Estimates, from a fitted model

Columns: ML-estimated static dielectric constant; ML-estimated mean atomic volume [Å³]
Sc₄N₂O₃ [C2/m] 19 12.1
Ba2Ti3Al2O11 43 12.4
Ho₂Ni₅Pd₂O₁₂ 13 10.7
GaAs₀.₉₇₇Sb₀.₀₂₃ 13 23
WO(P₂O₇) [C2/m] 9 12.9
Cs2K2IrO4 10 21
FeBrCl₄ 5.5 28
CsInAs₂O₇ 9 16.0